Machine-learning estimates, not calculations

A lithium atom at an interstitial site beside scandium on the hafnium site in polar orthorhombic HfO2 (Pca21) was studied in estimated HSE06 (remark: shallow levels aren't counted), where its E(0/-2) − E_VBM equals 5.71 eV.
The As_N-Ga_Al complex in wurtzite AlN was studied in ML-predicted HSE06 (remark: shallow levels aren't counted), where its +2/+1 level relative to the VBM equals 0.72 eV.
S at a site normally held by O next to B occupying one Sr site in tetragonal SrTiO3 was studied in ML-estimated HSE06, where its binding energy evaluated at mid-gap equals 0.99 eV.
A Ga atom occupying an O site next to an extra, interstitial Fe atom in bixbyite In2O3 was studied in ML-estimated HSE06, where its fixed-charge binding energy for Ga_O(0) + Fe_i(+1) → Ga_O–Fe_i(+1) equals 1.43 eV.
The V_O defect paired with a single S atom replacing O at nearest-neighbour distance in α-Al2O3 was studied in ML-predicted HSE06, where its binding energy (positive if they attract) (S_O(0) + v_O(+1) → S_O–v_O(+1)) equals 0.64 eV.
Within ML-estimated HSE06, Be on La's site next to N on O's site in hexagonal La2O3 (remark: shallow levels aren't counted) is found to have a transition level below conduction band (-2/-3) of 0.21 eV.
A single In atom replacing Y and the C_Y substitutional defect on neighbouring sites in cubic Y2O3 was studied in ML-predicted HSE06 (remark: shallow levels aren't counted), where its +3/+2 ionization level above the VBM equals 0.39 eV.
Interstitially diffusing Si carrying total charge +2 in Ga2O3 (C2/m) (β-phase) was studied in ML-r2SCAN, where its migration energy equals 1.08 eV.
Within ML-predicted HSE06, Sc on Zn's site next to Ti on Zn's site in InGaZnO4 (P2/m) (an ordered alloy) is found to have a binding energy (positive if they attract) (Sc_Zn(+1) + Ti_Zn(+2) → Sc_Zn–Ti_Zn(+3)) of -0.5 eV.
Within ML-predicted HSE06, F substituting for O and a single Mn atom replacing Ti on neighbouring sites in anatase TiO2 is found to have a binding energy (attraction positive) for F_O(+1) + Mn_Ti(+1) → F_O–Mn_Ti(+2) of -0.08 eV.
Interstitial Mn, q = +2 in rhombohedral LiTaO3 was studied in surrogate r2SCAN, where its migration barrier equals 1.44 eV.
Hf(i) with charge +1 in SiC (F-43m) (3C) was studied in ML-estimated r2SCAN, where its migration barrier equals 1.8 eV.
Within ML-estimated HSE06, N on C's site next to Si on C's site in C (Fd-3m) (remark: shallow levels aren't counted) is found to have a E(+1/0) − E_VBM of 3.58 eV.
Within surrogate HSE06, Cd on the Ga site paired with a Na_i interstitial in wurtzite GaN (P63mc) is found to have a binding energy of the complex formed via Cd_Ga(0) + Na_i(+1) → Cd_Ga–Na_i(+1) of 0.21 eV.
Substitutional P on the B site and S substituting for N side by side in cubic BN was studied in ML-predicted HSE06, where its binding energy of the -1 complex equals 2.77 eV.
The nearest-neighbour configuration of the V_Ga defect and a single O interstitial in CuAu-type InGaAs2 (an ordered alloy) was studied in surrogate HSE06, where its charge-conserving binding energy for v_Ga(-1) + O_i(0) → v_Ga–O_i(-1) equals 0.87 eV.
Within ML-estimated HSE06, one P atom in place of a host Si atom next to a single Ni atom replacing Hf in HfSiO4 (I41/amd) is found to have a fixed-charge binding energy (q = -4) of 0.04 eV.
Within estimated HSE06, a single F atom replacing O next to the Mg-on-Ge substitution in alpha-quartz GeO2 is found to have a binding energy with the Fermi level at the host's own trapped hole's level of 0.45 eV.
Diffusing Sb interstitials, q = +1 in rock-salt MgO was studied in ML-estimated r2SCAN, where its migration barrier equals 0.82 eV.
Within estimated HSE06, Te occupying one P site adjacent to one C atom in place of a host In atom in zinc-blende InP (F-43m) is found to have an equilibrium binding energy at the conduction band's bottom of 1.2 eV.
An O atom occupying an As site paired with a Ti_Ga substitution in zinc-blende GaAs was studied in surrogate HSE06 (remark: shallow levels aren't counted), where its +1/0 thermodynamic level (from VBM) equals 0.63 eV.
As migration by the interstitial mechanism in ZnTe (F-43m) (zinc-blende, charge +1) was studied in surrogate r2SCAN, where its migration barrier equals 0.47 eV.
As on Zn moving with a neighbouring V_Zn [+1] in ZnO (wurtzite) was studied in estimated HSE06, where its kinetic barrier to long-range diffusion equals 2.33 eV.
Within surrogate HSE06, a Ti atom occupying a Sn site paired with a Cl interstitial in rutile SnO2 is found to have a binding energy of the pair in charge state +3 of 0.44 eV.